Pt₀.₃₄In₀.₆₆    ML-estimated highest phonon frequency    17.4 meV

Fe₂GeS₄ is known to have a room-temperature ML-estimated highest phonon frequency of 425 cm-1.